Machine-learning estimates, not calculations

## 4H-SiC (P6₃mc, no. 186), pair made of substitutional S on the C site and substitutional Y on the C site (S_C–Y_C)
surrogate hybrid DFT (HSE06) results
remark: shallow levels aren't counted
transition level above valence band (+3/+2): 0.69 eV

## α-Al₂O₃, pair made of substitutional Na on the Al site and substitutional Si on the O site (Na_Al–Si_O)
surrogate hybrid DFT (HSE06) results
remark: shallow levels aren't counted
transition level above valence band (+6/+5): 0.44 eV